CdMgS (Cd fraction 0.3125)/SiGe (Ge fraction 0.875) heterojunction, pseudomorphic on Si0.71875Ge0.28125(001) by ML-HSE06 with spin–orbit coupling (remark: this method failed a lab check) → valence band offset ΔE_v (positive if lower in Si0.125Ge0.875) -2.4 eV
monoclinic Lu2O2(O2) in No. 12, temperature: 300 by ML-r2SCAN → average LTC at 300 K excluding isotope scattering, from r2SCAN Boltzmann transport calculations 21 W m⁻¹ K⁻¹
tetragonal intermetallic Ti2Ni2GaBi in No. 122, Se_{Bi} by ML-r2SCAN with HSE06 band edges (remark: further charges may be stable) → transition level ε(+/0) measured from the VBM 0.6 eV
orthorhombic tungsten hafnium silicide (WHfSi) in No. 40 by ML-r2SCAN → incompressibility 212 GPa
scheelite-type sodium cerium molybdate in No. 82, (101) surface plane by an ML model of the study of adsorption in HSE06+D4 (starting from r2SCAN's structures) → E_ads(H) from HSE06+D4 -0.2 eV
tetragonal thallium iron fluoride (Tl4Fe3F13) in No. 88, at a temperature of 300 K by ML-r2SCAN+U → lattice thermal conductivity κ_pure of isotopically pure material 0.5 W m⁻¹ K⁻¹
Er2Pt9Ga3 in Cmcm by ML-r2SCAN (remark: 4f levels left out) → predicted E_g 0.0 eV
CaSnF6 (01-12) [R-3] covered by Fe3Si (111) [Fm-3m] by ML-r2SCAN+rVV10 (remark: this method failed a lab check) → work of separation per unit area 1.2 J m⁻²